Machine-learning estimates, not calculations

Crystal	Symmetry	System	Functional	Result
HfZrO4	Pc	S migration by the interstitial mechanism, ordered ferroelectric, charge 0	ML-predicted r2SCAN	rate-limiting migration barrier 0.87 eV
SiC	F-43m	interstitial Ni diffusion, 3C, charge +1	ML-HSE06	migration barrier 1.84 eV
ZrO2	-	Mn_int in the +2 charge state, tetragonal	surrogate r2SCAN	long-range migration barrier 2 eV
Y2O3	Ia-3	vanadium migration by the interstitial mechanism, bixbyite, charge +3	ML-r2SCAN	migration barrier 1.96 eV
GaAs	-	+2 state of Ta atom at an interstitial site, zinc-blende	ML-estimated HSE06	diffusion barrier 1.93 eV
cuprite Cu2O	-	Fe(i) with charge +2	surrogate r2SCAN	activation energy for migration 0.52 eV
zircon, ZrSiO4	-	+2 state of Pt(i)	surrogate r2SCAN	migration energy 1.07 eV
Al2O3	-	As_Al–V_Al complex in the -1 charge state, corundum	ML-estimated HSE06	migration barrier 2.55 eV
SiGe, ordered as zinc blende (the real alloy is random)	-	+3 state of mobile interstitial La	estimated HSE06	activation energy for migration 1.7 eV
zinc-blende ZnSe	-	interstitial Co carrying total charge +1	estimated r2SCAN	migration enthalpy 0.44 eV
SrTiO3	I4/mcm	interstitial Re diffusion, tetragonal, charge +5	estimated HSE06	kinetic barrier to long-range diffusion 2.66 eV
TaC	Fm-3m	C-site Ge with an adjacent C vacancy, rock-salt	surrogate r2SCAN	migration barrier 5.59 eV
bixbyite Sc2O3	-	Ge atom at an interstitial site [+2]	estimated r2SCAN	activation energy for migration 1.69 eV
LiTaO3	R3c	+1 state of interstitial In atoms, rhombohedral	ML-HSE06	rate-limiting migration barrier 1.07 eV
GeO2	P3121	migration of interstitial Mo, α-quartz, charge +1	estimated r2SCAN	long-range migration barrier 0.86 eV
HfO2	P21/c	N interstitial with charge -3, monoclinic	surrogate HSE06	long-range migration barrier 2.27 eV
MgO	Fm-3m	N migration by the interstitial mechanism, rock-salt, charge +3	surrogate r2SCAN	hopping barrier for long-range diffusion 1.34 eV
zinc-blende ZnTe	-	vacancy-assisted Zr on Zn sites (with V_Zn) [0]	surrogate HSE06	long-range migration barrier 1.51 eV
cubic germanium	Fd-3m, no. 227	interstitial vanadium diffusion, diamond-cubic, triply positive	ML-HSE06	migration barrier 0.99 eV
CoSi2	Fm-3m	F migration by the vacancy mechanism, fluorite-type, on Si's site, paired with a vacancy of Si	ML-estimated r2SCAN	migration enthalpy 1.92 eV
zinc-blende GaP	-	N_P-V_P pair in charge state -2	ML-predicted r2SCAN	rate-limiting migration barrier 2.7 eV
NiSi2	Fm-3m	vacancy-mediated Sc diffusion, fluorite-type, on Ni's site, paired with a vacancy of Ni	ML-r2SCAN	hopping barrier for long-range diffusion 3.01 eV
ZnS	-	Hf_Zn–V_Zn complex carrying total charge 0, zinc-blende	estimated HSE06	kinetic barrier to long-range diffusion 1.67 eV
TiN	-	Pd(N) diffusing via V(N), rock-salt	ML-r2SCAN	migration enthalpy 3.51 eV